Estimates, from a fitted model

SmCu2Si2 (RT): ML-estimated elastic constant C33 = 220 GPa